Surrogate-model predictions

formula & theory & remark & work of separation (WoS) [J m⁻²] \\
\hline
P63/mmc Hf(10-11) on C2/m AlNbO4(20-1) & ML-estimated r2SCAN+rVV10 & this method failed a lab check: work of separation & 1.61 \\